Learned estimates of DFT results for materials that may not exist (not simulated directly):

According to ML-r²SCAN+rVV10, a-Sn0.42Ge0.41In0.17O1.915 (remark: a learned potential made the glass) has a Young's modulus of 98 GPa.
At the ML-r²SCAN+rVV10 level, a-Ge0.7Si0.13Sn0.09Ga0.08O1.96 (remark: a learned potential made the glass) shows a Young's modulus of 50.9 GPa.